ML-r2SCAN+rVV10 predicts that AlGaSb$_2$ (space group I$\bar{4}$2d) has a vibrational free energy (200 K) of 6.0 meV/atom.